Surrogate-model predictions

B1 magnesium monoxide, carbon–vacancy complex (C_{i}–v_{Mg}); estimated hybrid DFT (HSE06); pairing energy for v_{Mg}^{-2} + C_{i}^{+2} ⇌ (v_{Mg}–C_{i})^{0} (positive means attraction) 4.4 eV
β-trisilicon tetranitride, vacancy–arsenic complex (v_{N}–As_{Si}); surrogate hybrid DFT (HSE06); pairing energy for As_{Si}^{-1} + v_{N}^{-2} ⇌ (As_{Si}–v_{N})^{-3} (positive means attraction) 2.04 eV